monoclinic Y2CoCO6 (Cm, monoclinic) by ML-HSE06 => maximum local magnetic moment 2.55 Bohr magnetons
monoclinic PbIrO4 (P21/c, monoclinic) by ML-r2SCAN => maximum local magnetic moment 0.41 Bohr magnetons
CaCo2Sn2 (C2/m) by ML-r2SCAN => maximum local magnetic moment 1.60 Bohr magnetons
Bi2IrTe7 (Cmmm) by ML-r2SCAN+rVV10 => maximum local magnetic moment 0.176 Bohr magnetons
triclinic Fe2TaW3O12 (P-1, triclinic) by ML-r2SCAN => maximum local magnetic moment 3.41 Bohr magnetons
orthorhombic BaCu(VO4)F (P212121, orthorhombic) by ML-r2SCAN+U => maximum local magnetic moment 0.73 Bohr magnetons
Na2MnNiF7 (R3m) by ML-r2SCAN+U => maximum local magnetic moment 3.28 Bohr magnetons
cubic BeRuO3 (Pm-3m, cubic) by ML-r2SCAN => maximum local magnetic moment 0.99 Bohr magnetons
monoclinic Cu2NiBi4Se9 (C2/m, monoclinic) by ML-r2SCAN => maximum local magnetic moment 1.38 Bohr magnetons
triclinic Al2NbVTe6 (P1, triclinic) by ML-r2SCAN+rVV10 => maximum local magnetic moment 2.25 Bohr magnetons
monoclinic Ca2Cu7O9 (P2/m, monoclinic) by ML-HSE06 => maximum local magnetic moment 0.64 Bohr magnetons
rhombohedral MnPNb2 (R-3m, rhombohedral) by ML-r2SCAN => maximum local magnetic moment 2.93 Bohr magnetons